Machine-learning estimates, not calculations

Task: estimate the ML-HSE result for a defect pair of a Ga substitutional on Si and a Mo substitutional on Si (Ga_{Si}–Mo_{Si}) in 4H-SiC in P6₃mc.
Answer: binding energy of the complex ((Ga_{Si}–Mo_{Si}) (q = 0) formed from Ga_{Si} (q = -1) + Mo_{Si} (q = +1), > 0 is attractive) 0.58 eV

Task: estimate the estimated HSE result for Bi on Si's site next to interstitial Cr in diamond cubic Si in Fd-3m.
Answer: binding energy of the complex (neutral pair from neutral constituents, > 0 is attractive) 0.26 eV

Q: What does ML-estimated HSE give for interstitial H next to interstitial Mn in monoclinic HfO2 in P21/c?
A: The binding energy of the complex ((Hᵢ–Mnᵢ) (q = +2) formed from Hᵢ (q = +1) + Mnᵢ (q = +1), > 0 is attractive) is 0.04 eV.

Task: estimate the estimated HSE result for a defect pair of a missing Ga atom and the O interstitial (v_{Ga}–Oᵢ) in Ga1 N1.
Answer: binding energy of the complex ((v_{Ga}–Oᵢ) (q = -2) formed from v_{Ga} (q = -2) + Oᵢ (q = 0), > 0 is attractive) 1.67 eV

Q: What does ML-estimated HSE give for a defect pair of a C substitutional on Zr and the H interstitial (C_{Zr}–Hᵢ) in monoclinic ZrO₂?
A: The binding energy of the complex ((C_{Zr}–Hᵢ) (q = -5) formed from C_{Zr} (q = -4) + Hᵢ (q = -1), > 0 is attractive) is 1.22 eV.

Task: estimate the ML-HSE result for Y on Zr's site next to a vacancy of Zr in HfZrO4 in Pc (an ordered alloy).
Answer: binding energy of the complex ((Y_{Zr}–v_{Zr}) (q = -3) formed from Y_{Zr} (q = -1) + v_{Zr} (q = -2), > 0 is attractive) 0.05 eV

Task: estimate the surrogate HSE result for a defect pair of a Sn substitutional on Al and a missing O atom (Sn_{Al}–v_{O}) in θ-Al₂O₃.
Answer: binding energy of the complex ((Sn_{Al}–v_{O}) (q = +1) formed from Sn_{Al} (q = +1) + v_{O} (q = 0), > 0 is attractive) 1.81 eV